A fitted model's guesses for possibly hypothetical materials

Within ML-HSE06 with spin–orbit coupling, a Si0.21875Ge0.78125/Si0.875Ge0.125 heterostructure, strained to Si (001) (remark: this method failed a lab check) is found to have a conduction band offset of Si0.875Ge0.125 with respect to Si0.21875Ge0.78125 of -0.24 eV.